Predictions of a model fitted to DFT for materials that may not exist (not first-principles results):

Formula, Space group, Functional, Result
PuSe₄Te, C2/m, ML-r2SCAN+rVV10, isochoric specific heat at 298 K 0.21 J/(g K)
Hf₂N₄TaZr, P2/m, ML-r²SCAN, cohesive energy 7.4 eV/atom
BiInS₃, P2₁/m, ML-r²SCAN, distance to the next conduction band 0.3 eV
BaCs₂O₇Pa₂, I4/mmm, ML-r2SCAN shifted to the HSE06 gap, predicted onset above band gap 0.63 eV
Ag₃Br₂Cd₂Ce₃F₅S₆, C2/m, ML-r2SCAN+rVV10, hole mass (along c) 3 m_e
Ni₂ScSi₂Y, P-3m1, ML-r²SCAN, resistivity times mean free path along worst axis 18 ×10⁻¹⁶ Ω m²
MnPS3, C2/m, ML-r2SCAN+rVV10, hole density of states mass 5 m_e
Be₆N₅Ru, Cmcm, ML-r²SCAN, volume 7.7 Å³ per atom